The numbers that follow are not calculations or measurements: all are machine-learned estimates of what the specified method would give. Some random noise has been added.

Entry for the Hf (hcp)/Si(100) heterointerface hosting carbon at a site normally held by Si (remark: an idealized interface): estimated r²SCAN bulk-to-interface segregation energy = -1.3 eV.
Based on estimated r²SCAN, the relaxed interfacial work of separation for the Pt(001)/Y2Si2O7(110) (thortveitite structure) boundary decorated with an amount of boron equivalent to 0.40 ML (remark: not checked against measurements) is estimated at about 0.97 J/m².
Going by estimated r²SCAN+rVV10, the relaxed separation work (lower of the values for leaving the impurity on the film or on the substrate) for Cu(111) on B-terminated NbB2(0001) (aluminium diboride structure) with carbon impurities at 5.3e14 cm⁻² trapped beneath the film (remark: this method has passed no lab check, and failed one on pairs that react) should be about 2.68 J/m².
Estimated HSE06 predicts the binding energy (positive if they attract) (between neutral defects) for a nearest-neighbor V_Cu–Sn_Cu pair in cuprite (Cu₂O) to be 2.1 eV.
According to estimated r²SCAN, the relaxed film-substrate work of separation for the Fe(110)/Sc2O3(110) (bixbyite structure) boundary decorated with an amount of carbon equivalent to 1/4 ML (remark: not checked against measurements) equals about 1.7 J/m².
Density functional theory with estimated r²SCAN puts the work of adhesion (energy per area to part the interface into relaxed surfaces, leaving the impurity where the energy is lower) for Al(001) deposited over 1.09 ML of nitrogen on B-terminated AlB2(0001) (aluminium diboride structure) (remark: not checked against measurements) at 0.2 J/m².
Going by estimated HSE06, the binding energy for neutral pair from neutral constituents (positive = bound) for the Cu–Y complex (Cu(Si)–Y(Si)) in silicon (Si) should be about 2.3 eV.
Estimated HSE06 binding energy (positive if they attract) (between neutral defects) for Sc incorporated on the Ga sublattice complexed with Bi incorporated on the O sublattice in beta-gallia (C2/m, #12): about -0.3 eV.
Estimated r²SCAN | substitutional tellurium on the Si site placed at the Mg-on-Si(111) interface (remark: an idealized interface) | dopant segregation energy (positive if the dopant prefers the semiconductor interior to every interface site) | -1.5 eV
Q: What is the estimated HSE06 binding energy (energy released on pairing) for neutral defects for H on the O site paired with Bi on the O site in C-type yttrium(III) oxide? A: about 0.66 eV.
Estimated HSE06 | a H–Cd defect pair (HSi–CdGe) in zinc-blende SiGe (F-43m, modeled as an ordered alloy) | association energy (isolated defects minus complex) for neutral pair from neutral constituents | about 1.9 eV
At the estimated HSE06 level, the binding energy (positive if they attract) (between neutral defects) for a P–Fe defect pair (P_O–Fe_i) in HfZrO4 (HZO) (Pc, ordered alloy) is 3.2 eV.
Using estimated HSE06, we find that the binding energy E<sub>b</sub> for neutral defects (positive if bound) for interstitial Cl next to interstitial Mn in diamond cubic Si (Fd-3m) is 0.6 eV.
The Eb (neutral pair from neutral constituents, positive means attraction) obtained with estimated HSE06 for Cu in an interstitial position next to Ta in an interstitial position in cassiterite (SnO2) is about -0.4 eV.
Using estimated r²SCAN+rVV10, we find that the relaxed work of separation for Li(110) deposited over boron impurities at 1.0e15 cm⁻² on B-terminated TiB2(0001) (aluminium diboride structure) (remark: this method has passed no lab check, and failed one on pairs that react) is 3.9 J/m².
Evaluating the binding energy (energy released on pairing) for neutral defects for a silicon-for-phosphorus substitution complexed with a silicon-for-phosphorus substitution in GaP (gallium phosphide) with estimated HSE06 gives 0.2 eV.
Estimated bulk-to-interface transfer energy (dopant energy at the best interface site minus that in the semiconductor) for a single iron interstitial at an interface site in the ScRh3 (relaxed from COD 2310176)/Si(110) stack (remark: an idealized interface) (estimated r²SCAN): about -2.39 eV.
